# Predictions of a model fitted to DFT for materials that may not exist

With ML-r2SCAN meta-GGA, we obtain for Y2NiRh3 (space group R-3m) a reflectance at 650 nm of 64.1 %.

With ML-r2SCAN meta-GGA, we obtain for Sr2BiAu4Sn3 (space group P-4m2) a ρ_0 × λ of 18.7 ×10⁻¹⁶ Ω m².

Calculations on AlS (space group R-3m) with ML-r²SCAN and r²SCAN+rVV10 yield an electronic part of the polarisability (α_el) of 6.30 Å³ per formula unit.

Calculations on Ba3Zr2O6 (space group I4/mmm) with ML-r2SCAN meta-GGA yield a specific isochoric heat capacity c_v at T = 298 K of 0.344 kJ/(kg K).

Calculations on Sr2PdNiSn4 (space group Amm2) with ML-r2SCAN meta-GGA yield a DFT+SOC formation energy of -0.60 eV/atom.

Calculations on La12NiSn3Te8 (space group C2/m) with ML-r²SCAN+rVV10 yield an absorption cross section per particle volume (C_abs/V) for a small sphere immersed in water, 700 to 1350 nm of 8.7 μm²/μm³.

Calculations on K3Tl2V2SeO12 (space group P21) with ML-r2SCAN meta-GGA yield a κ_min of 0.628 W m-1 K-1.

With ML-r2SCAN meta-GGA, we obtain for V3Ni20B6 (space group Fm-3m) an arithmetic mean of the phonon frequencies of 279 cm^-1.

Calculations on C6H8MnN8O4 (space group Pnnm) with ML-r²SCAN+rVV10 and HSE06 yield a maximum IR mode intensity of 2559 km/mol.

With ML-r2SCAN meta-GGA, we obtain for Cu7Se (space group Fm-3m) (remark: probably metallic, and in good metals electrons carry most of the heat) a κ_min of 0.93 W m-1 K-1.

Calculations on La2Au3Ru2 (space group Cmcm) with ML-r2SCAN meta-GGA yield an ε_2^inter(0.75 eV) of 40.6.

Calculations on a neutral silver vacancy defect (Vac_Ag) in Ag3TaSe4 (space group P-43m) with ML-r²SCAN+rVV10 yield a M_tot(with vacancy) − M_tot(pristine) of -0.004 Bohr magnetons.

Calculations on V3CoIn3Si2 (space group P-62m) with ML-r2SCAN meta-GGA yield a ρλ product along the least favorable axis of 59 ×10⁻¹⁶ Ω m².

With ML-r2SCAN meta-GGA, we obtain for Zr35CuSb18Bi18 (space group P3m1) a cell volume per atom of 24.9 Å^3/atom.

With ML-r2SCAN meta-GGA, we obtain for La2Pd6ZnB (space group R-3m) a longitudinal sound velocity of 4.28 km/s.

With ML-r2SCAN meta-GGA, we obtain for V6Mn5Ir (space group Immm) a ρ_0 × λ of 13.5 ×10⁻¹⁶ Ω m².

With ML-r2SCAN meta-GGA, we obtain for Mg3MoP (space group Cmcm) a single-crystal elastic constant C66 of 51.9 GPa.

Calculations on Ta2Te3S (space group P3m1) with ML-r²SCAN+rVV10 yield a single-crystal elastic constant C12 of 39 GPa.

With ML-r2SCAN meta-GGA, we obtain for Ca2InSn3 (space group Cmmm) an ε_2^inter(1.5 eV) of 24.9.

With ML-r2SCAN meta-GGA, we obtain for Sc6AuAl5 (space group Immm) an absorption cross section per particle volume (C_abs/V) for a small sphere immersed in water, 700 to 1350 nm of 4.01 μm²/μm³.

Calculations on CuSeO (space group Pmn21) with ML-r2SCAN meta-GGA yield a reflectance at the dip of 27.7 %.

With ML-r2SCAN meta-GGA, we obtain for Ta5Pt2As (space group I4/mcm) an estimated E_g (with SOC) of 0.00 eV.

With ML-r2SCAN meta-GGA, we obtain for Hf4ZnC2Sb (space group P-6m2) a cell volume per atom of 16.7 Å^3/atom.

With ML-r2SCAN meta-GGA, we obtain for a neutral tantalum vacancy defect (Vac_Ta) in Ta5Si3 (space group I4/mcm) (Ta-rich) an unrelaxed defect formation energy of 3.24 eV.